Machine-learning estimates, not calculations

Formula; Space group; Case; Theory; Migration barrier [eV]
HfSiO4; I41/amd; Ag migration by the interstitial mechanism, zircon-type, charge +2; surrogate r2SCAN meta-GGA; 0.28
Al2O3; C2/m; Se migration by the vacancy mechanism, θ-phase, on O's site, paired with a vacancy of O, charge 0; surrogate r2SCAN meta-GGA; 4.16